Estimates, from a fitted model

ML-estimated C11 [GPa]:
HoZnCoO$_4$ (R-3m) | 270
Zr$_{0.49}$Ti$_{0.51}$N | 525
ScH3 | 180
SrCo$_2$Ga$_9$ | 140
Al$_{18}$Cd$_3$Bi$_2$ | 100
Ba$_3$La | 17
Fe$_{0.13}$Ni$_{0.87}$ | 250
AgCr$_2$H$_3$O$_8$ | 59
CeCo4Sb12 | 180
Sr$_3$Fe$_3$Ag$_2$ | 65
CsKI$_2$ | 25
Y0.42Hf0.58 (R-3m) | 110
SnB$_2$Mo$_5$ | 410
EuRu2Si2 | 220
Tb$_3$InH$_4$O$_5$ | 170
Al$_2$Cr | 180